Estimated by a model fitted to DFT

At the ML-r2SCAN+rVV10 level, YGe₃(001) (Cmcm) on CuAu(001) (P4/mmm) shows an ideal work of separation (W_sep) of 2.9 J m-2.
According to ML-r2SCAN+rVV10, I41/amd Sn(100) on P41212 Ti5Si4(100) has an ideal work of separation (W_sep) of 2.3 J m-2.